* BeIn4Sb4S [R3m]: ML-r²SCAN+rVV10, quasi-harmonic to first order average linear CTE at 300 K (r2SCAN) 6 ppm/°C
* Zr3PtC [#62]: ML-r2SCAN average linear thermal expansion coefficient at 300 K 7 ppm/°C
* C7H7CuNO6 [#15]: ML-r2SCAN average linear thermal expansion coefficient at 300 K 14 ppm/°C
* YMg2Sc3O8 [P3m1]: ML-r2SCAN average linear thermal expansion coefficient at 300 K 6 ppm/°C